Machine-learning estimates, not calculations

B13C2(0001) on top of MnF2(101) by ML-estimated r2SCAN+rVV10 (remark: this method failed a lab check: work of separation) -> work of separation 2.2 J/m²
TaN(10-11) (P-6m2) on top of MnAs(10-10) by ML-estimated r2SCAN+rVV10 -> work of separation 2.5 J/m²
PtSe2(0001) on top of LaSn3(100) by ML-estimated r2SCAN+rVV10 -> work of separation 1.2 J/m²
Pt(111) on top of TaRu(101) by ML-estimated r2SCAN+rVV10 -> work of separation 5.6 J/m²
Pd(111)/CdF2(110) interface by ML-estimated r2SCAN+rVV10 (remark: this method failed a lab check: a work of adhesion's change between two substrates) -> work of separation 1.1 J/m²
Pb(001) on ZrO2(110) (polar orthorhombic hafnia structure) by ML-estimated r2SCAN+rVV10 (remark: this method failed a lab check: a work of adhesion's change between two substrates) -> work of separation 0.6 J/m²
Rh(111) on top of CuAl(001) by ML-estimated r2SCAN+rVV10 -> work of separation 4.3 J/m²
Ta2B(101) on top of Ag(100) by ML-estimated r2SCAN+rVV10 -> work of separation 2.9 J/m²
SrSn2As2(0001) on top of TbHg(100) by ML-estimated r2SCAN+rVV10 -> work of separation 1.6 J/m²
Co2FeAl(100) on top of NbIr(100) by ML-estimated r2SCAN+rVV10 -> work of separation 5 J/m²
Pnma LaGaO3(001) on Pnma SrTa2O6(100) by ML-estimated r2SCAN+rVV10 -> work of separation 2.6 J/m²
Nb3S4(10-10) on top of rhombohedral Ga2O3(10-11) by ML-estimated r2SCAN+rVV10 (remark: this method failed a lab check: work of separation) -> work of separation 1.5 J/m²
Pnma Fe3C(110) on Pbcn FeAl3Si2(110) by ML-estimated r2SCAN+rVV10 -> work of separation 3.1 J/m²
P63/mmc Sr(0001) on Fd-3m LuRh2(110) by ML-estimated r2SCAN+rVV10 -> work of separation 2.6 J/m²
TiN(001) on Sb2O3(100) (valentinite structure) by ML-estimated r2SCAN+rVV10 (remark: this method failed a lab check: a work of adhesion's change between two substrates) -> work of separation 0.4 J/m²
TiAlN2(001) [rock salt (100)] on top of Sr3As4(010) by ML-estimated r2SCAN+rVV10 (remark: this method failed a lab check: work of separation) -> work of separation 0.8 J/m²